# A fitted model's guesses for possibly hypothetical materials

NZP-type KHf₂(PO₄)₃, evaluated at temperature T = 300 K by ML-r²SCAN -> κL along c 1.23 W/(m·K)
Hf₃ScNi₄ [Imm2] by ML-r²SCAN -> elastic stiffness constant C12 130 GPa
SrVSbO₆ [P-31c] by ML-r²SCAN -> estimated volume deformation potential of the band gap aV -0.78 eV
Al4Ir3 [P6/mmm] by ML-r²SCAN -> minimum unscreened plasma energy over polarizations 3.71 eV
Zr₅GePt₆ [Immm] by ML-r²SCAN -> solar absorptance αs (opaque) 43.1 %
Zn₃As₂O₈ [Cmce], neutral missing As atom (v_As), As-rich growth conditions by ML-r²SCAN -> ΔEf without atomic relaxation 12.8 eV
Cs₄AgGe₃Br₈F [P-1] by ML-r2SCAN + spin-orbit coupling -> conduction band spin-splitting energy 0.0 meV
Mg6In2Ga [P-62m] by ML-r²SCAN -> formation enthalpy with spin-orbit coupling -0.13 eV/atom
PtN [F-43m] by ML-r²SCAN -> elastic stiffness constant C12 151 GPa
Sr2Fe3V(PO4)6 [R3] by ML-r2SCAN+U -> transverse sound velocity 3.71 km s⁻¹
double perovskite Sr₂LuBiO₆, (001) surface plane, from the bulk band edges by ML-HSE06 -> conduction band minimum below the vacuum level 2.31 eV
CaV18AgAu4 [F-43m] by ML-r²SCAN -> ε2^inter(3 eV) 18.2
Sr₆IrGa [Amm2] by ML-r²SCAN -> R_min at the reflectivity dip 41.2 %
KNi₄Se₁₂ [Im-3] by ML-r2SCAN+rVV10 -> saturation magnetic polarisation Js 0.036 T
La₂Co₆MoP₆ [P2₁2₁2₁] by ML-r²SCAN -> saturation magnetic polarisation Js 0.067 T
Sr₂YMgF₉ [P2₁/c] by ML-r2SCAN shifted to the HSE06 gap -> birefringence in the long-wavelength limit 0.0090